Surrogate-model predictions (not simulated directly)

Task: estimate the ML-r²SCAN result for triclinic Cs12Pd3PtH4S8O24Cl8 in P1, No. 1.
Answer: formation energy per atom -1.59 eV/atom

Task: estimate the ML-r²SCAN+rVV10 with HSE06 band edges result for R-3m Bi4Se3(0001) on R-3m Ba3P2O8(0001) (remark: this method failed a lab check).
Answer: electron injection barrier 5.39 eV

Task: estimate the ML-r²SCAN result for the (211) tetragonal SnIn2S surface in I-42d, No. 122.
Answer: surface energy 0.44 J/m²

Q: What does ML-HSE give for monoclinic Be4Y5CaP8ON21 in Cm, No. 8?
A: The electronic dielectric constant is 4.66.

Task: estimate the ML-DD-RSH-CAM result for a Li self-interstitial (Li_i) in cubic Li3Sc3Sb4 in I-43d, No. 220 (remark: further charges may be stable).
Answer: (+/0) level relative to the valence band maximum 0.36 eV

Q: What does ML-r²SCAN give for cubic AgCuZn2Al2Sc2 in F-43m, No. 216?
A: The formation energy per atom is -0.36 eV/atom.

Task: estimate the ML-r²SCAN+rVV10 result for the (001) monoclinic NbS2Br2 surface in C2/m, No. 12.
Answer: ionization potential (IP) 5.75 eV

Q: What does ML-r²SCAN give for orthorhombic ULa2S5 in Cmcm, No. 63?
A: The average lattice thermal conductivity κ_L at 300 K without isotope scattering (Boltzmann transport equation, r2SCAN) is 2.63 W/(m·K).

Q: What does ML-r²SCAN+rVV10 give for amorphous Si70La30 oxynitride with 32% N (remark: a learned potential made the glass)?
A: The elastic modulus is 101 GPa.

Task: estimate the ML-r²SCAN result for Mg2N2Br in C2/c.
Answer: hole effective mass 2.70 m_e

Task: estimate the ML-r²SCAN with hybrid band edges result for an amorphous Lu0.8Ge0.2O1.6/GaN gate stack (remark: a learned potential made the glass; this method failed a lab check).
Answer: conduction band offset (Lu0.8Ge0.2O1.6 relative to GaN) 1.37 eV

Q: What does ML-r²SCAN+D4 give for Ba6Pd5O15 in C2 (remark: without LO-TO splitting)?
A: The top zone-centre optical mode is 627 1/cm.

Task: estimate the ML-r²SCAN+rVV10 result for non-crystalline W14.6Ge8.7Zn7.8O68.9 (remark: a learned potential made the glass).
Answer: elastic modulus 44.7 GPa

Task: estimate the ML-r²SCAN result for a neutral missing Zn atom (v_Zn) in monoclinic Zr2ZnF10 in C2/c, No. 15 (Zn-rich).
Answer: energy of formation 10.08 eV

Task: estimate the ML-r²SCAN result for the (100) surface of MgInBiTe4 in I-4.
Answer: ionization potential (IP) 5.65 eV

Q: What does ML-r²SCAN+rVV10 give for the bcc Li (111)/hexagonal Si3N4 (0001) interface (remark: this method failed a lab check)?
A: The work of separation (WoS) is 3.06 J/m².

Q: What does ML-r²SCAN give for the (120) surface of LaMn3AlN4 in P42/m?
A: The electron work function is 3.13 eV.

Task: estimate the ML-r²SCAN result for the (121) orthorhombic Ni5ErSi3 surface in Pnma, No. 62.
Answer: electron work function 4.41 eV

Q: What does ML-r²SCAN+rVV10 give for rhombohedral CdTiCsBr5 in R-3, No. 148 (at 300 K)?
A: The isotopically pure lattice thermal conductivity is 0.46 W/(m·K).

Task: estimate the ML-r²SCAN with hybrid band edges result for an amorphous Ti0.7Hf0.3O1.71As0.19/InGaP2 gate stack (remark: a learned potential made the glass; this method failed a lab check).
Answer: conduction band offset (Ti0.7Hf0.3O1.71As0.19 relative to InGaP2) 0.84 eV

Q: What does ML-r²SCAN give for hexagonal Rh2AlGe2 in P6_3/m, No. 176?
A: The free-carrier plasma frequency is 3.45 eV.

Q: What does ML-r²SCAN give for BaMgH4 in Cmcm?
A: The effective mass of electrons is 0.56 m_e.

Q: What does ML-r²SCAN+U give for rhombohedral V3Ti10Ca2Te6O9 in R3, No. 146?
A: The formation energy per atom is -2.01 eV/atom.

Task: estimate the ML-r²SCAN with HSE06's shift result for amorphous Si76B16P8 oxide (remark: a learned potential made the glass; this method failed a lab check).
Answer: predicted Tauc bandgap E_g 8.12 eV

Task: estimate the ML-HSE06 + spin-orbit coupling result for the interface of Cd0.0625Zn0.9375S with GaAs, (001) orientation, at the in-plane lattice constant of InP (remark: this method failed a lab check).
Answer: electron barrier from Zn0.9375Cd0.0625S into GaAs -0.30 eV

Q: What does ML-r²SCAN with HSE06 band edges give for a Ga dopant on a Si site (Ga_Si) in monoclinic Al4SiO8 in C2/m, No. 12 (remark: further charges may be stable)?
A: The (0/−) level relative to the valence band maximum is 1.51 eV.

Task: estimate the ML-r²SCAN result for the (010) monoclinic Ti8Hf4As9 surface in C2/m, No. 12.
Answer: surface energy 1.36 J/m²

Task: estimate the ML-r²SCAN result for TbBi2O4Cl in R-3.
Answer: total (electronic + ionic) dielectric constant 23.7

Q: What does ML-r²SCAN give for a neutral missing Au atom (v_Au) in orthorhombic Au34Rh4MoCo4Zr10 in Cmm2, No. 35 (Au-rich)?
A: The energy of formation is 0.62 eV.

Q: What does ML-r²SCAN+rVV10 with HSE06 band edges give for a Sb dopant on a Ge site (Sb_Ge) in tetragonal InAgGeTe4 in I-4, No. 82 (remark: further charges may be stable)?
A: The (+/0) level relative to the valence band maximum is 0.62 eV.

Q: What does ML-r²SCAN+rVV10 with HSE06 band edges give for monolayer WSSe (Se side down) supported on Ni (100) (remark: this method failed a lab check)?
A: The electron injection barrier is 0.98 eV.

Task: estimate the ML-r²SCAN+rVV10 result for a Mo (110) coating on 4H-structured SiC (10−10) (remark: this method failed a lab check).
Answer: interfacial cleavage energy 4.08 J/m²